Within ML-r²SCAN, melt-quenched amorphous NbSiB (atomic ratio Nb:Si:B = 17:42:41) (remark: a learned potential made the glass) is found to have a formation energy of 0.1 eV/atom.
Within ML-r²SCAN, tetragonal Ti-Ni-In compound TiNi2In5 (I4/mmm) is found to have a plasma frequency of 3.5 eV.
Within ML-r2SCAN+rVV10, the (10-12) facet of trigonal K3BrF2 (P-3m1) is found to have an ionization potential of 5.5 eV.
cubic V-Mo-Cr-Mn compound VMoCrMn (F-43m) was studied in ML-r²SCAN, where its plasma frequency equals 3.8 eV.
Within ML-r2SCAN+U, rhombohedral magnesium chromium vanadium oxide Mg2CrV3O8 (R-3) is found to have a bulk modulus of 182 GPa.
The (11-20) facet of hexagonal silver copper gallium oxide AgCuGa2O4 (P-6m2) was studied in ML-r2SCAN+rVV10, where its surface energy equals 1.3 J/m².
Within ML-r²SCAN, trigonal Ti-Os-In compound Ti2Os3In (P-3m1) is found to have a bulk modulus of 245 GPa.
tetragonal Eu7Ge2Mo18Au3 (P4/mmm) was studied in ML-r²SCAN, where its energy of formation equals -0.1 eV per atom.
orthorhombic Ca-La-Zn-Fe compound Ca3La3Zn4Fe6 (Cmce) was studied in ML-r²SCAN, where its plasma frequency equals 1.7 eV.
Within ML-PBEsol, the (310) facet of orthorhombic calcium lanthanum gallium antimonide Ca3LaGaSb4 (Cmc2_1) is found to have a surface energy of 0.6 J/m².
melt-quenched amorphous Hf–Lu–O–N (27.7 at.% Hf, 7.8 at.% Lu, 59.3 at.% O and 5.2 at.% N) was studied in ML-r2SCAN+rVV10 (remark: a learned potential made the glass), where its formation energy equals -3.6 eV/atom.
Within ML-r²SCAN, tetragonal lithium hafnium sulfide Li4HfS4 (I-42m) is found to have a mean lattice thermal conductivity with one isotope of each element at 300 K by the Boltzmann equation in r2SCAN of 3.0 W/(m K).
Within ML-r²SCAN, the (112) facet of tetragonal barium rhodium antimonide BaRh2Sb2 (I4/mmm) is found to have a surface energy of 0.6 J/m².
Within an ML model of a learned potential, melt-quenched amorphous GeTeSe (atomic ratio Ge:Te:Se = 26:30:44) is found to have a density of 4.5 g/cm³.
rhombohedral Sr21LiLa3Te32Pt7 (R-3m) was studied in ML-r²SCAN, where its plasma frequency equals 1.2 eV.
β-In0.75Sc1.25O3/β-AlGaO3 on β-AlGaO3(−201) was studied in an ML model of a dielectric-dependent hybrid + SOC (remark: this method failed a lab check), where its hole barrier from the first layer into the second equals 0.7 eV.
Within ML-r2SCAN+rVV10 with HSE06 band edges, a cubic Cu(111)/cubic CaO(100) Schottky contact (remark: this method failed a lab check) is found to have an electron barrier of 2.6 eV.
Within ML-r2SCAN+U, trigonal zinc nickel tungsten oxide ZnNi2WO6 (P3m1) (remark: without LO-TO splitting) is found to have a top optical phonon of 843 cm⁻¹.
trigonal potassium magnesium molybdenum oxide K2Mg3Mo6O16 (P-3m1) was studied in ML-r²SCAN, where its estimated band gap equals 1.6 eV.
Within ML-r²SCAN, amorphous SiO2/HfO2 with a mixed-oxide dipole layer (75% Sc, 25% In) (remark: a learned potential made the glass; this method failed a lab check; the HfO2 is largely crystalline) is found to have a threshold shift of -0.11 V.
melt-quenched amorphous Si–Sc–Ti–Ta–O–N (24.2 at.% Si, 6.8 at.% Sc, 3.8 at.% Ti, 3 at.% Ta, 39.2 at.% O and 23 at.% N) was studied in an ML model of a learned potential, where its density equals 3.5 g/cm³.
Within ML-r²SCAN, melt-quenched amorphous La–Si–P–O (13.3 at.% La, 12.6 at.% Si, 8.2 at.% P and 65.8 at.% O) (remark: a learned potential made the glass) is found to have a static dielectric constant of 11.
Li2MgSnS4 (P-4m2) was studied in ML-r²SCAN, where its hole mass equals 1.5 m_e.
Within ML-r2SCAN+rVV10, melt-quenched amorphous Hf–Na–Sc–O (25.4 at.% Hf, 13.3 at.% Na, 1.6 at.% Sc and 59.8 at.% O) (remark: a learned potential made the glass) is found to have a Young's modulus of 104 GPa.
Within ML-r2SCAN+rVV10, Zn(0001) on BeO(10−10) (wurtzite structure) (remark: this method failed a lab check) is found to have a work of separation of 0.4 J/m².
triclinic cobalt magnesium selenide Co2Mg7Se9 (P-1) (T/K = 300) was studied in ML-r²SCAN, where its isotopically pure lattice thermal conductivity equals 2.9 W/(m K).
The (0001) facet of rhombohedral strontium scandium sulfide SrScS2 (R-3m) was studied in ML-r²SCAN, where its work function equals 3.2 eV.
The (210) facet of orthorhombic BaTeO4 (Pnma) (from the bulk band edges) was studied in ML-HSE06, where its ionization potential equals 8.5 eV.
Within ML-r2SCAN+rVV10 with HSE06 band edges, Al3Sc(111) in contact with CdF2(111) (fluorite type) is found to have an electron barrier of 0.1 eV.
Within ML-DD-RSH-CAM, a substitutional zinc impurity at the indium site (Zn_In) in chalcopyrite-ordered In0.5Ga0.5As (remark: further charges may be stable) is found to have a transition level above valence band (0/-1) of 0.0 eV.
Within ML-r2SCAN with HSE06 band edges, a substitutional titanium impurity at the niobium site (Ti_Nb) in hexagonal barium niobium oxide Ba4Nb2O9 (P6_3/m) (in the growth environment that most promotes this defect) (remark: further charges may be stable) is found to have a formation energy with Fermi level in mid gap of -0.3 eV.
Within ML-r2SCAN+rVV10, tetragonal Ba(OH)Cl·2H2O (P4/nmm) is found to have a bulk modulus of 37 GPa.